Cs₄K₆Rb₁₀Hg₅Bi₁₀ (R-3m), at 300 K | ML-r2SCAN meta-GGA | lattice thermal conductivity without isotope scattering 0.267 W/mK